Within ML-DFT-r2SCAN, NdCoSi (space group P4/nmm, #129) is found to have a ħω_p,min of 1.79 eV.